Estimates for ideal, clean interfaces

## tetragonal Mo2B(211)/cubic BaO(100) junction
ML-predicted r2SCAN+rVV10 results
remark: this method failed a lab check: work of separation
work of separation per unit area: 1.6 J m⁻²

## P-3m1 Ag2F(10-10) on P-3m1 HfTe2(0001)
ML-predicted r2SCAN+rVV10 results
work of separation per unit area: 0.7 J m⁻²

## orthorhombic ZrGe(001)/tetragonal TiAl(110) junction
ML-predicted r2SCAN+rVV10 results
work of separation per unit area: 2.8 J m⁻²

## cubic ZrW2(110)/cubic ErMg(110) junction
ML-predicted r2SCAN+rVV10 results
work of separation per unit area: 3.6 J m⁻²

## cubic LaMg(110)/tetragonal BiOI(001) junction
ML-predicted r2SCAN+rVV10 results
remark: this method failed a lab check: work of separation
work of separation per unit area: 0.7 J m⁻²

## cubic V3Si(111)/orthorhombic YSi(010) junction
ML-predicted r2SCAN+rVV10 results
work of separation per unit area: 2.4 J m⁻²

## P42/mnm CrO2(100) on P42/mnm MnF2(110)
ML-predicted r2SCAN+rVV10 results
remark: this method failed a lab check: work of separation
work of separation per unit area: 1.1 J m⁻²

## orthorhombic SrHfO3(001)/orthorhombic CaSnO3(001) junction
ML-predicted r2SCAN+rVV10 results
work of separation per unit area: 3.3 J m⁻²

## Pm-3m TmAu(110) on Fm-3m K2S(110)
ML-predicted r2SCAN+rVV10 results
remark: this method failed a lab check: work of separation
work of separation per unit area: 1 J m⁻²

## I4/m Hf5Te4(110) on P-421c Pd4S(110)
ML-predicted r2SCAN+rVV10 results
work of separation per unit area: 2.5 J m⁻²

## cubic ZrIr3(100)/tetragonal Pt2Si(100) junction
ML-predicted r2SCAN+rVV10 results
work of separation per unit area: 4.1 J m⁻²

## tetragonal AgAlSe2(101)/rhombohedral CuFeO2(01-12) junction
ML-predicted r2SCAN+rVV10 results
work of separation per unit area: 1.3 J m⁻²

## hexagonal LaZn5(10-10)/rhombohedral B13C2(01-12) junction
ML-predicted r2SCAN+rVV10 results
work of separation per unit area: 3.6 J m⁻²

## F-43m CuI(111)B on P-3m1 BaMg2Sb2(0001)
ML-predicted r2SCAN+rVV10 results
work of separation per unit area: 0.6 J m⁻²

## hexagonal NbB2(0001)/trigonal CaCd2Sb2(0001) junction
ML-predicted r2SCAN+rVV10 results
remark: this method failed a lab check: work of separation
work of separation per unit area: 2.5 J m⁻²

## cubic YZn(100)/orthorhombic Ti6Ge5(010) junction
ML-predicted r2SCAN+rVV10 results
work of separation per unit area: 2.8 J m⁻²

## P6/mmm BaAg5(11-21) on Pna21 CdP2(010)
ML-predicted r2SCAN+rVV10 results
remark: this method failed a lab check: work of separation
work of separation per unit area: 1.3 J m⁻²

## cubic FeCo(110)/rhombohedral Mo3Te4(01-12) junction
ML-predicted r2SCAN+rVV10 results
work of separation per unit area: 1.5 J m⁻²

## monoclinic MoO2(100)/orthorhombic BaAg2(011) junction
ML-predicted r2SCAN+rVV10 results
work of separation per unit area: 1.3 J m⁻²

## cubic Al(111)/rhombohedral Bi2Te2S(0001) junction
ML-predicted r2SCAN+rVV10 results
remark: this method failed a lab check: work of separation
work of separation per unit area: 0.4 J m⁻²

## tetragonal Ta2Ni(110)/cubic RuAl(110) junction
ML-predicted r2SCAN+rVV10 results
work of separation per unit area: 5 J m⁻²

## orthorhombic YF3(010)/tetragonal ZrO2(100) junction
ML-predicted r2SCAN+rVV10 results
work of separation per unit area: 1.2 J m⁻²

## rhombohedral Al2O3(0001)/hexagonal BaAgSb(0001) junction
ML-predicted r2SCAN+rVV10 results
work of separation per unit area: 1.3 J m⁻²

## cubic SrPd2(110)/cubic ScSe(100) junction
ML-predicted r2SCAN+rVV10 results
work of separation per unit area: 1.7 J m⁻²

## monoclinic BiVO4(010)/cubic ZnAl2S4(100) junction
ML-predicted r2SCAN+rVV10 results
work of separation per unit area: 0.8 J m⁻²

## Ni(111)/CaMoO4(001) (scheelite type)
ML-predicted r2SCAN+rVV10 results
remark: this method failed a lab check: a work of adhesion's change between two substrates
interface separation energy: 1 J m⁻²

## trigonal TiSe2(0001)/cubic RuAl(111) junction
ML-predicted r2SCAN+rVV10 results
work of separation per unit area: 2.1 J m⁻²

## I4/mmm In(110) on Cmcm CaAg(010)
ML-predicted r2SCAN+rVV10 results
work of separation per unit area: 1.5 J m⁻²

## Mg(0001)/Pb-terminated PbTiO3(100) (tetragonal perovskite type)
ML-predicted r2SCAN+rVV10 results
remark: this method failed a lab check: a work of adhesion's change between two substrates
interface separation energy: 0.6 J m⁻²

## cubic TiC(100)/rhombohedral Ti8C5(0001) junction
ML-predicted r2SCAN+rVV10 results
work of separation per unit area: 4.2 J m⁻²

## Pm-3m Ni3Si(100) on I-42m Ag2ZnSnS4(001)
ML-predicted r2SCAN+rVV10 results
remark: this method failed a lab check: work of separation
work of separation per unit area: 2.9 J m⁻²

## Fm-3m TaN(100) on I4/mcm W5Si3(100)
ML-predicted r2SCAN+rVV10 results
work of separation per unit area: 2 J m⁻²